# Properties predicted by machine learning

| compound | symmetry | case | method | migration energy [eV] |
|---|---|---|---|---|
| In<sub>9</sub>Co<sub>4</sub>La<sub>11</sub> | P2/m | v<sub>In</sub> migration, path: the easiest | ML-r2SCAN on a learned potential's paths | 1.01 |
| Ba<sub>2</sub>Li<sub>2</sub>O<sub>7</sub> | Fdd2 | v<sub>Li</sub> migration, ion charge: 2, path: the easiest | ML-HSE06 on a learned potential's paths | 0.65 |
| InScCa | P6<sub>3</sub>/mmc | diffusion of interstitial calcium, path: the easiest | ML-r2SCAN on a learned potential's paths | 0.30 |
| V<sub>2</sub>ZnO<sub>6</sub> | C2/m | diffusion of interstitial zinc, ion charge: 2, path: the easiest | ML-HSE06 on a learned potential's paths | 0.37 |